Estimates for ideal, clean interfaces

[ML-r2SCAN+rVV10] P42/mnm MoO2(101) on P63/mmc AgCoO2(0001) (remark: this method failed a lab check: work of separation): work of separation = 1.6 J/m^2
[ML-r2SCAN+rVV10] MoSi2-type TaNi₂(001)/hexagonal YCu₅(101̄0) interface: work of separation = 3.8 J/m^2
[ML-r2SCAN+rVV10] cubic ScS(100)/fcc Au(100) interface: work of separation = 1.8 J/m^2
[ML-r2SCAN+rVV10] Pt(111) on top of BaO-terminated BaSnO₃(001) (remark: this method failed a lab check: a work of adhesion's change between two substrates): work of separation = 0.9 J/m^2
[ML-r2SCAN+rVV10] cubic ErSb(100)/tetragonal NbP(001) interface: work of separation = 2.6 J/m^2
[ML-r2SCAN+rVV10] tetragonal Zr₉S₂(101)/orthorhombic YSi(010) interface: work of separation = 2.2 J/m^2
[ML-r2SCAN+rVV10] cubic NbO(100)/cubic Ti₂C(100) interface: work of separation = 5.3 J/m^2
[ML-r2SCAN+rVV10] hexagonal Dy(101̄1)/CsCl-type PrHg(110) interface: work of separation = 1.9 J/m^2
[ML-r2SCAN+rVV10] cubic SiC₂N₄(110)/orthorhombic Ca₃AsN(100) interface: work of separation = 0.7 J/m^2
[ML-r2SCAN+rVV10] orthorhombic Ir₂Si(001)/orthorhombic La₂TiO₅(001) interface (remark: this method failed a lab check: work of separation): work of separation = 2.1 J/m^2
[ML-r2SCAN+rVV10] hexagonal Be(101̄1)/tetragonal CaMoO₄(101) interface (remark: this method failed a lab check: work of separation): work of separation = 0.8 J/m^2
[ML-r2SCAN+rVV10] orthorhombic PtSi(100)/β-YSF(0001) interface (remark: this method failed a lab check: work of separation): work of separation = 0.8 J/m^2
[ML-r2SCAN+rVV10] rhombohedral Y₂C(0001)/tetragonal Cu₂HgGeS₄(110) interface (remark: this method failed a lab check: work of separation): work of separation = 3.2 J/m^2
[ML-r2SCAN+rVV10] tetragonal Sn(100)/orthorhombic SrSn(010) interface: work of separation = 0.9 J/m^2
[ML-r2SCAN+rVV10] rhombohedral ZnPtF₆(011̄2)/rhombohedral RhF₃(011̄2) interface: work of separation = 1.8 J/m^2
[ML-r2SCAN+rVV10] β-Ta₂N(101̄0)/hexagonal Zn(101̄0) interface: work of separation = 2.8 J/m^2
[ML-r2SCAN+rVV10] AlB2-type YbSi₂(112̄0)/orthorhombic W₂C(111) interface: work of separation = 3.2 J/m^2
[ML-r2SCAN+rVV10] cubic V₃Si(111)/orthorhombic Ca₃SiO(110) interface (remark: this method failed a lab check: work of separation): work of separation = 1.9 J/m^2
[ML-r2SCAN+rVV10] orthorhombic SrRuO₃(100)/tetragonal TiAl₃(001) interface: work of separation = 2.9 J/m^2
[ML-r2SCAN+rVV10] Mo(110) on ZrO2(−111) (baddeleyite structure) (remark: this method failed a lab check: a work of adhesion's change between two substrates): work of separation = 1.8 J/m^2
[ML-r2SCAN+rVV10] Al(111) on top of BaO(001) (remark: this method failed a lab check: a work of adhesion's change between two substrates): work of separation = 1.1 J/m^2
[ML-r2SCAN+rVV10] hexagonal Hf(0001)/cubic Nb₃Sn(111) interface: work of separation = 3.6 J/m^2
[ML-r2SCAN+rVV10] Pm-3m NbIr3(111) on Cmcm Hf3AlN(001): work of separation = 4.6 J/m^2
[ML-r2SCAN+rVV10] Fm-3m ScSe(100) on Pbcn V2C(111): work of separation = 2.6 J/m^2
[ML-r2SCAN+rVV10] B2 HoRh(110)/orthorhombic K₂PtS₂(011) interface (remark: this method failed a lab check: work of separation): work of separation = 1 J/m^2
[ML-r2SCAN+rVV10] hexagonal TaSi₂(101̄1)/AlB2-type ThNi₂(0001) interface: work of separation = 4.7 J/m^2
[ML-r2SCAN+rVV10] hexagonal VB₂(101̄1)/AlB2-type ThNi₂(101̄1) interface: work of separation = 3.3 J/m^2
[ML-r2SCAN+rVV10] orthorhombic Ag₅SbS₄(110)/cubic C(111) interface: work of separation = 2 J/m^2
[ML-r2SCAN+rVV10] cubic NiMnSb(110)/L12 VRh₃(110) interface: work of separation = 3.7 J/m^2
[ML-r2SCAN+rVV10] Pnma Cr3C2(001) on P-3m1 Sc2C(01-11): work of separation = 3.4 J/m^2
[ML-r2SCAN+rVV10] Pb(001) on top of Al-terminated Ta₂AlC(0001) (remark: this method has passed no lab check, and failed one on pairs that react): work of separation = 1.5 J/m^2
[ML-r2SCAN+rVV10] antifluorite Ir₂P(100)/tetragonal Ca₄As₂O(001) interface (remark: this method failed a lab check: work of separation): work of separation = 2.4 J/m^2